1. Mg4CuO5 (space group C2/m), at 300 K: ML-r²SCAN+U median τ of heat-carrying phonons 12 ps
2. MgGa₂SeS₆ (space group C2/c), at 300 K: ML-r2SCAN median τ of heat-carrying phonons 17 ps
3. Cs₂SrP₄O₁₂ (space group I-4), at 300 K: ML-r2SCAN median τ of heat-carrying phonons 6 ps
4. PrAlCO (space group P6₃mc), at 300 K: ML-r2SCAN median τ of heat-carrying phonons 18 ps
5. Dy3WO6(BiO3) (space group P63), at 300 K: ML-r2SCAN median τ of heat-carrying phonons 9 ps
6. BaMgZnP₂ (barium magnesium zinc phosphide) (space group Cmc2₁), at 300 K: ML-r²SCAN+rVV10 median τ of heat-carrying phonons 12 ps
7. SrSe2 (space group I4/mcm), at 300 K: ML-r²SCAN+rVV10 median τ of heat-carrying phonons 7 ps
8. SrSO4 (space group P2/c), at 300 K: ML-r2SCAN median τ of heat-carrying phonons 3.1 ps
9. AgCrZrSe₄ (silver chromium zirconium selenide) (space group P2/m), at 300 K: ML-r2SCAN median τ of heat-carrying phonons 2.0 ps
10. ordered Ba₀.₅Ca₀.₅Te (space group P4/mmm), at 300 K: ML-r²SCAN+rVV10 median τ of heat-carrying phonons 11 ps
11. Cs₂PdF₄ (cesium palladium fluoride) (space group P4/n), at 300 K: ML-r2SCAN median τ of heat-carrying phonons 6 ps
12. cubic antiperovskite Mg₃SbN, at 300 K: ML-r²SCAN+rVV10 median τ of heat-carrying phonons 8 ps
13. CdMg₂Se₃ (cadmium magnesium selenide) (space group Cc), at 300 K: ML-r²SCAN+rVV10 median τ of heat-carrying phonons 56 ps
14. Ca5Ga9O21 (space group P1), at 300 K: ML-r²SCAN+U median τ of heat-carrying phonons 8 ps
15. BeTeO₄ (space group P2/c), at 300 K: ML-r2SCAN median τ of heat-carrying phonons 20 ps
16. SrIrO₃ (strontium iridium oxide) (space group I2₁2₁2₁), at 300 K: ML-r2SCAN median τ of heat-carrying phonons 6 ps